{"formula": "CsSnSbF6", "sg": "P3", "xc": "ML-DFT-r2SCAN", "electron effective mass m* [m_e]": 1.27}
{"formula": "Ba2MnWO6", "sg": "Fm-3m", "xc": "ML-r²SCAN+U", "electron effective mass m* [m_e]": 1.83}
{"formula": "C10H14CuN2O6Se", "sg": "P-1", "xc": "ML-r²SCAN+rVV10", "electron effective mass m* [m_e]": 21.3}
{"formula": "C14H15SiO2Se2", "sg": "P21", "xc": "ML-r²SCAN+rVV10", "electron effective mass m* [m_e]": 5.9}
{"formula": "CsLiPdF6", "sg": "P3m1", "xc": "ML-DFT-r2SCAN", "electron effective mass m* [m_e]": 11.3}
{"formula": "Sn5Ge5Te8Se2", "sg": "C2/m", "xc": "ML-r²SCAN+rVV10", "electron effective mass m* [m_e]": 0.180}
{"formula": "LuScSi2O7", "sg": "C2/m", "xc": "ML-DFT-r2SCAN", "electron effective mass m* [m_e]": 3.1}
{"formula": "Li2SeO4", "sg": "C2/c", "xc": "ML-r²SCAN+rVV10", "electron effective mass m* [m_e]": 0.74}
{"formula": "Ba2La2HgTe2O12", "sg": "R-3", "xc": "ML-DFT-r2SCAN", "electron effective mass m* [m_e]": 0.61}
{"formula": "MgHgBr4", "sg": "R-3m", "xc": "ML-r²SCAN+rVV10", "electron effective mass m* [m_e]": 0.39}
{"formula": "Ti4Mn15In6Mo3O42", "sg": "P1", "xc": "ML-r²SCAN+U", "electron effective mass m* [m_e]": 5.6}
{"formula": "MgTi2CuPt2O9", "sg": "P213", "xc": "ML-r²SCAN+U", "electron effective mass m* [m_e]": 8.2}
{"formula": "RaBiO2I", "sg": "Cmcm", "xc": "ML-r²SCAN+rVV10", "electron effective mass m* [m_e]": 0.69}
{"formula": "HfV11O30", "sg": "Pm", "xc": "ML-r²SCAN+U", "electron effective mass m* [m_e]": 3.2}
{"formula": "InAgPoSe5", "sg": "I-42d", "xc": "ML-HSE06 with spin-orbit coupling where it matters, over all directions", "electron effective mass m* [m_e]": 0.35}
{"formula": "KYb2InBr6", "sg": "R3", "xc": "ML-r²SCAN+rVV10", "electron effective mass m* [m_e]": 0.64}
{"formula": "C19H16Cl4O", "sg": "P-3", "xc": "ML-r²SCAN+rVV10", "electron effective mass m* [m_e]": 6.0}
{"formula": "Cs3Co3Br4Cl8", "sg": "P-4", "xc": "ML-r²SCAN+U+rVV10", "electron effective mass m* [m_e]": 32}
{"formula": "Ca4SnTe5", "sg": "I4", "xc": "ML-r²SCAN+rVV10", "electron effective mass m* [m_e]": 0.33}
{"formula": "SnNb2O7", "sg": "P4/ncc", "xc": "ML-HSE06 with spin-orbit coupling where it matters", "electron effective mass m* [m_e]": 0.77}
{"formula": "La7FeSe3S2O7", "sg": "P21/c", "xc": "ML-DFT-r2SCAN", "electron effective mass m* [m_e]": 17.5}
{"formula": "Fr2Rb3IO6", "sg": "C2/m", "xc": "ML-DFT-r2SCAN", "electron effective mass m* [m_e]": 0.43}
{"formula": "Y4Ho3CoO12", "sg": "C2221", "xc": "ML-DFT-r2SCAN", "electron effective mass m* [m_e]": 12.1}
{"formula": "Rb3KCl6O5", "sg": "Amm2", "xc": "ML-r²SCAN+rVV10", "electron effective mass m* [m_e]": 2.29}